Neural-network predictions for possibly hypothetical materials.

Task: estimate the ML-r2SCAN+rVV10 with HSE06 band edges result for the iridium ditelluride/1L zirconium disulfide junction (remark: this method failed a lab check).
Answer: n-type Schottky barrier height 0.3 eV

Task: estimate the ML-HSE06 result for rhombohedral AmCuF6 [R-3, No. 148].
Answer: estimated VBM–CBM gap 2.3 eV

Q: What does ML-r2SCAN+rVV10 with HSE06 band edges give for the arsenic(01-12)/1L tin selenide junction (remark: this method failed a lab check)?
A: The n-type Schottky barrier height is 1.0 eV.

Task: estimate the ML-r2SCAN+U+rVV10 result for monoclinic MgMn2F6 [C2/m, No. 12].
Answer: me* 0.5 m₀

Q: What does ML-HSE06 give for amorphous As25Ge9Si13Se53 (remark: a learned potential made the glass)?
A: The estimated bandgap without tail states is 2.3 eV.

Task: estimate the ML-r2SCAN result for the (0001) surface of Ti6Zn7Ga6Rh8 [R3m].
Answer: E_vac − EF 4.4 eV

Q: What does ML-r2SCAN+rVV10 give for an orthorhombic MgGaF5(001) slab [C2221, No. 20]?
A: The surface formation energy is 1.0 J m-2.

Task: estimate the ML-r2SCAN result for rhombohedral Pt3Be2Se2 [R-3m, No. 166].
Answer: ΔHf -0.4 eV atom⁻¹